Please note that all values here are machine-learned estimates of the indicated method's results, not actual calculations or measurements. Some random noise has been added.

Modelling the B$_\text{Ge}$-Zr$_\text{Ge}$ associate in zincblende Si$_{0.5}$Ge$_{0.5}$ (F$\bar{4}$3m, an ordered alloy) with ML-hybrid DFT (HSE06), one finds that the E$_{bind}$ (neutral defects, > 0 is attractive) is 0.3 eV.
[ML-hybrid DFT (HSE06)] The interstitial binding energy (relative to the existing neutral cluster and a distant neutral interstitial, positive if bound) for an extra Cr atom between lattice sites attached to a single Ge4V defect in diamond cubic Si is about 2.9 eV.
Next is the copper–zinc complex (Cu_{i}–Zn_{i}) in germanium, where ML-hybrid DFT (HSE06) puts the pairing energy (energy released on pairing) for neutral defects at 0.5 eV.
The pairing energy (neutral defects, isolated defects minus complex) for the (Zr_i–Cr_Si) defect complex in Si (silicon), according to ML-hybrid DFT (HSE06), is about 2.82 eV.
